Estimated by a model fitted to DFT

ML-predicted HSE06 run on tungstenite (WS2) (P63/mmc), Ti-Nb pair (Ti_W–Nb_W) finished: binding energy (positive if they attract) (between neutral defects) = -0.07 eV
surrogate HSE06 run on zinc-blende AlAs (F-43m), Se on As's site next to W on Al's site finished: binding energy (positive if they attract) (Se_As(+1) + W_Al(-1) → Se_As–W_Al(0)) = 0.93 eV
surrogate HSE06 run on monoclinic InGaZnO4 (P2/m), Y-Li pair (Y_In–Li_Zn), an ordered alloy finished: binding energy (positive if they attract) (Li_Zn(0) + Y_In(0) → Li_Zn–Y_In(0)) = 0.06 eV
ML-HSE06 run on HfO2 (Pca21), Lu on Hf's site next to Mo on Hf's site finished: binding energy (positive if they attract) (Lu_Hf(-1) + Mo_Hf(-6) → Lu_Hf–Mo_Hf(-7)) = -0.61 eV
surrogate HSE06 run on sphalerite-type CdTe, Si-Br pair (Si_Te–Br_Te) finished: binding energy (positive if they attract) (Br_Te(+1) + Si_Te(0) → Br_Te–Si_Te(+1)) = 0.27 eV
surrogate HSE06 run on molybdenite (MoS2) (P63/mmc), Cl-Ag pair (Cl_S–Ag_Mo) finished: binding energy (positive if they attract) (Ag_Mo(-2) + Cl_S(0) → Ag_Mo–Cl_S(-2)) = 1.5 eV
ML-predicted HSE06 run on sapphire (Al2O3), Te-Ge pair (Te_O–Ge_Al) finished: binding energy (positive if they attract) (Ge_Al(+1) + Te_O(+4) → Ge_Al–Te_O(+5)) = -1.3 eV
surrogate HSE06 run on beta-Si3N4 (P63/m), P on Si's site next to interstitial N finished: binding energy (positive if they attract) (P_Si(+1) + N_i(0) → P_Si–N_i(+1)) = 0.42 eV
surrogate HSE06 run on diamond (C), Ni-H pair (Ni_i–H_i) finished: binding energy (positive if they attract) (H_i(0) + Ni_i(0) → H_i–Ni_i(0)) = 1.41 eV
ML-predicted HSE06 run on cubic CeO2, C-Y pair (C_i–Y_Ce) finished: binding energy (positive if they attract) (Y_Ce(-1) + C_i(+2) → Y_Ce–C_i(+1)) = 0.99 eV
ML-estimated HSE06 run on ZnTe (F-43m), Ta on Zn's site next to interstitial Na finished: binding energy (positive if they attract) (Ta_Zn(0) + Na_i(+1) → Ta_Zn–Na_i(+1)) = 0.2 eV
ML-HSE06 run on 4H-SiC (P63mc), Fe-F pair (Fe_i–F_i) finished: binding energy (positive if they attract) (F_i(+1) + Fe_i(+2) → F_i–Fe_i(+3)) = -0.05 eV
ML-HSE06 run on hexagonal BN, Sc-Ga pair (Sc_B–Ga_B) finished: binding energy (positive if they attract) (Fermi level at mid-gap) = -0.01 eV
estimated HSE06 run on romarchite (SnO), vacancy-As pair (V_Sn–As_O) finished: binding energy (positive if they attract) (Fermi level at mid-gap) = 0.86 eV
ML-estimated HSE06 run on 2H-WSe2 (P63/mmc), Ba on W's site next to Mg on W's site finished: binding energy (positive if they attract) (Fermi level at the valence band's top) = 2.08 eV
ML-HSE06 run on bixbyite In2O3 (Ia-3), Be-Be pair (Be_In–Be_In) finished: binding energy (positive if they attract) (Be_In(-1) + Be_In(-1) → Be_In–Be_In(-2)) = -0.27 eV
ML-estimated HSE06 run on zincite (ZnO), Zn-Hf pair (Zn_O–Hf_Zn) finished: binding energy (positive if they attract) (Fermi level at the valence band's top) = -2.37 eV
surrogate HSE06 run on monoclinic ZrO2 (P21/c), Sr on Zr's site next to interstitial Cr finished: binding energy (positive if they attract) (Sr_Zr(-2) + Cr_i(+3) → Sr_Zr–Cr_i(+1)) = 1.71 eV
surrogate HSE06 run on diamond cubic Si, complex of a vanadium interstitial defect and a C interstitial defect finished: binding energy (positive if they attract) (C_i(0) + vanadium_i(+1) → C_i–vanadium_i(+1)) = 2.08 eV
ML-HSE06 run on sinoite (Si2N2O), P-As pair (P_Si–As_Si) finished: binding energy (positive if they attract) (As_Si(-1) + P_Si(+1) → As_Si–P_Si(0)) = 1.35 eV
ML-estimated HSE06 run on alpha-quartz SiO2, C-Y pair (C_i–Y_Si) finished: binding energy (positive if they attract) (Y_Si(-1) + C_i(-2) → Y_Si–C_i(-3)) = -0.53 eV
ML-HSE06 run on zinc-blende SiGe, vacancy-Ag pair (V_Si–Ag_Ge), an ordered alloy finished: binding energy (positive if they attract) (Ag_Ge(0) + v_Si(0) → Ag_Ge–v_Si(0)) = 1.93 eV
estimated HSE06 run on rutile GeO2 (P42/mnm), Ag on Ge's site next to interstitial O finished: binding energy (positive if they attract) (Ag_Ge(-2) + O_i(0) → Ag_Ge–O_i(-2)) = 0.94 eV
ML-predicted HSE06 run on zinc-blende InP (F-43m), Si-As pair (Si_In–As_In) finished: binding energy (positive if they attract) (As_In(+2) + Si_In(+1) → As_In–Si_In(+3)) = -0.5 eV